Neural-network predictions for real and hypothetical materials:

[ML-DFT (r2SCAN)] LiGaSi₅As₆(213̄0) surface [P31m, No. 157]: E_vac − E_VBM = 5.0 eV
[ML-DFT (r2SCAN)] Tl₄Ge₇S₃(011̄1) surface [P3̄m1, No. 164]: E_vac − E_VBM = 4.3 eV
[ML-r²SCAN+rVV10] ordered GeTe₀.₂₅S₀.₇₅(001) surface [P1̄, No. 2]: E_vac − E_VBM = 4.9 eV
[ML-DFT (r2SCAN)] K2Er2Ga2TeO10 [P21/c], (010) surface (remark: 4f levels left out): E_vac − E_VBM = 4.9 eV
[ML-DFT (r2SCAN)] CdGa₂SnP₄(102) surface [I4̄2m, No. 121]: E_vac − E_VBM = 5.5 eV
[ML-r²SCAN+U] NaIn₂MoF₆(110) surface [Fm3̄m, No. 225]: E_vac − E_VBM = 5.4 eV
[ML-DFT (r2SCAN)] LiCaRhF₆(112̄1) surface [P3̄1c, No. 163]: E_vac − E_VBM = 6.3 eV
[ML-r²SCAN+rVV10] CO(210) surface [Pnma, No. 62]: E_vac − E_VBM = 9.1 eV
[ML-r²SCAN+rVV10] ZrSi₂NiO₇(001) surface [P1̄, No. 2]: E_vac − E_VBM = 7.3 eV
[ML-DFT (r2SCAN)] KSr2TaO5 [Immm], (001) surface: E_vac − E_VBM = 3.5 eV
[ML-r²SCAN+rVV10] NaScTe₂(101̄0) surface [P3̄m1, No. 164]: E_vac − E_VBM = 5.1 eV
[ML-DFT (r2SCAN)] TlRhS₂(100) surface [P2₁/m, No. 11]: E_vac − E_VBM = 4.3 eV
[ML-DFT (r2SCAN)] CsLi₂LaAs₂O₈(0001) surface [P3̄m1, No. 164]: E_vac − E_VBM = 5.6 eV
[ML-DFT (r2SCAN)] MgS2O3 [Pnma], (001) surface: E_vac − E_VBM = 6.4 eV
[ML-r²SCAN+rVV10] PbTm2Se4 [Pnma], (100) surface (remark: 4f levels left out): E_vac − E_VBM = 5.2 eV
[ML-r²SCAN+U] ZnTiO₃(112̄3) surface [R3̄, No. 148]: E_vac − E_VBM = 7.2 eV